La₆RuTe₅ in #174 / ML-r2SCAN+rVV10 / min. plasma freq.: 1.12 eV